Surrogate-model predictions

compound	method	work of separation [J m⁻²]
P-6m2 WC(11-20) on C2/m Ni3Sn4(100)	surrogate r2SCAN+rVV10	4.3